Machine-learning estimates, not calculations

## wurtzite AlN [P63mc], Sb substituting for Al paired with interstitial O
surrogate HSE06 results
remark: shallow levels aren't counted
0/-2 ionization level above the VBM: 4.57 eV

## HfZrO4 [Pc], Na_Zr-W_Zr pair, an ordered alloy
estimated HSE06 results
binding energy (positive if they attract) (Na_Zr(-3) + W_Zr(-2) → Na_Zr–W_Zr(-5)): -0.62 eV

## silicon, Co_i-F_i complex
surrogate HSE06 results
binding energy (positive if they attract) (Co_i(+1) + F_i(-1) → Co_i–F_i(0)): 0.95 eV

## zinc-blende ZnS, complex of As in place of one Zn atom and Mg substituting for Zn
ML-estimated HSE06 results
energy gain upon As_Zn(+1) + Mg_Zn(0) → As_Zn–Mg_Zn(+1): 0.17 eV